Values estimated by a neural network:

At the ML-r2SCAN+rVV10 level, monoclinic C10H18CaCl2F2N2O4 (space group P2_1) shows an average electron effective mass of 9.3 m0.

At the ML-r2SCAN level, Gd(OH)Se (space group P21/m) shows an average electron effective mass of 3.8 m0.

At the ML-r2SCAN+rVV10 level, rhombohedral Br2CdFK (space group R3m) shows an average electron effective mass of 0.38 m0.

According to ML-r2SCAN+rVV10, Rb3AlSe3 (space group P21/c) has an average electron effective mass of 0.30 m0.

According to ML-r2SCAN, rhombohedral NaSbSe2 (space group R-3m) has an average electron effective mass of 0.210 m0.

According to ML-r2SCAN, monoclinic BaF8In2 (space group C2/m) has an average electron effective mass of 0.51 m0.

At the ML-r2SCAN level, tetragonal Ba3Hf2O5S2 (space group I4/mmm) shows an average electron effective mass of 0.57 m0.

According to ML-HSE06 with spin-orbit coupling where it matters, ZnBeGe2N4 (space group Pmn21) has an average electron effective mass of 0.273 m0.